amorphous Si43Al32Hf25 oxide; ML-r2SCAN+rVV10 (remark: a learned potential made the glass); per-atom formation energy -3.20 eV/atom
bcc W(100)/tetragonal AgTcO₄(001); ML-r2SCAN+rVV10 with HSE06 band edges (remark: this method failed a lab check); n-type Schottky barrier 0.11 eV